compound & space group & system & theory & m$_e$* [m_e] \\
\hline
TlLa$_3$O$_6$ & Ia$\bar{3}$ & carriers: electrons & ML-HSE06 with spin-orbit coupling where it matters, over all directions & 0.50 \\
TaCoSi & F$\bar{4}$3m & - & ML-DFT-r2SCAN & 0.66 \\
C$_5$H$_5$BrN$_2$ & P2$_1$/c & - & ML-r2SCAN+rVV10 & 4.6 \\
Ba$_6$Ge$_6$SeS$_{15}$ & C2 & - & ML-r2SCAN+rVV10 & 1.05 \\
FrK$_2$Au$_3$Sb$_2$ & R$\bar{3}$m & - & ML-r2SCAN+rVV10 & 0.238 \\
Sr10Ge2Se9S3 & C2/m & - & ML-r2SCAN+rVV10 & 0.54 \\
Ba$_6$La$_3$Pa$_4$Nb$_3$O$_{28}$ & P$\bar{1}$ & - & ML-DFT-r2SCAN & 19.4 \\
Ba$_2$Ag$_3$CuSn$_2$Te$_8$ & P1 & - & ML-r2SCAN+rVV10 & 0.44 \\